Formula & Theory & Remark & low-frequency dielectric constant \\
\hline
glassy TiO$_{2}$–MgO–SrO–HfO$_{2}$ (40 mol% TiO$_{2}$, 32 mol% MgO, 16 mol% SrO, 12 mol% HfO$_{2}$) & ML-DFT (r2SCAN) & a learned potential made the glass & 17.4 \\
glassy B$_{0.52}$Al$_{0.48}$O$_{0.6}$N$_{0.6}$ & ML-DFT (r2SCAN) & a learned potential made the glass & 7.29 \\
glassy Ni$_{33}$Ge$_{51}$H$_{16}$ (at.%, 2.535 g/cm3) & ML-DFT (r2SCAN) & a learned potential made the glass & 20.1 \\
amorphous Si47Zr29Hf24 oxide & ML-DFT (r2SCAN) & a learned potential made the glass & 10.5 \\
glassy SiO$_{2}$–Al$_{2}$O$_{3}$–B$_{2}$O$_{3}$ (83.7 mol% SiO$_{2}$, 13.4 mol% Al$_{2}$O$_{3}$, 2.9 mol% B$_{2}$O$_{3}$) & ML-DFT (r2SCAN) & a learned potential made the glass & 4.34 \\
glassy Al$_{0.48}$Zr$_{0.23}$La$_{0.17}$Hf$_{0.12}$O$_{1.51}$N$_{0.11}$ & ML-DFT (r2SCAN) & a learned potential made the glass & 16.6 \\
glassy Al$_{2}$O$_{3}$–ZrO$_{2}$–TiO$_{2}$ (38.9 mol% Al$_{2}$O$_{3}$, 37.5 mol% ZrO$_{2}$, 23.6 mol% TiO$_{2}$) & ML-DFT (r2SCAN) & a learned potential made the glass & 15.3 \\
glassy ZnO–GeO$_{2}$–WO$_{3}$–In$_{2}$O$_{3}$ (67.7 mol% ZnO, 16.4 mol% GeO$_{2}$, 13.3 mol% WO$_{3}$, 2.6 mol% In$_{2}$O$_{3}$) & ML-DFT (r2SCAN) & a learned potential made the glass & 12.8 \\
amorphous B56Sb37As7 oxide & ML-DFT (r2SCAN) & a learned potential made the glass & 8.3 \\
glassy HfO$_{2}$–Al$_{2}$O$_{3}$–ZrO$_{2}$ (77.1 mol% HfO$_{2}$, 11.7 mol% Al$_{2}$O$_{3}$, 11.2 mol% ZrO$_{2}$) & ML-DFT (r2SCAN) & a learned potential made the glass & 17.7 \\
glassy In$_{2}$O$_{3}$–SnO$_{2}$–SiO$_{2}$ (33.3 mol% In$_{2}$O$_{3}$, 48 mol% SnO$_{2}$, 18.7 mol% SiO$_{2}$) & ML-DFT (r2SCAN) & a learned potential made the glass & 13.9 \\
glassy Zr$_{0.56}$Ti$_{0.44}$O$_{0.94}$N$_{0.71}$ & ML-DFT (r2SCAN) & a learned potential made the glass & 31.6 \\
amorphous Y75Ba18Hf7 oxide & ML-DFT (r2SCAN) & a learned potential made the glass & 17.7 \\
amorphous Cu78Sn22 oxide & ML-DFT (r2SCAN) & a learned potential made the glass & 14.2 \\
amorphous Co44Sr42La14 oxynitride with 5% N & ML-DFT (r2SCAN) & a learned potential made the glass & 14.6 \\
glassy ZrO$_{2}$–TiO$_{2}$–B$_{2}$O$_{3}$–Y$_{2}$O$_{3}$ (59.8 mol% ZrO$_{2}$, 25.3 mol% TiO$_{2}$, 8 mol% B$_{2}$O$_{3}$, 6.9 mol% Y$_{2}$O$_{3}$) & ML-DFT (r2SCAN) & a learned potential made the glass & 21.1 \\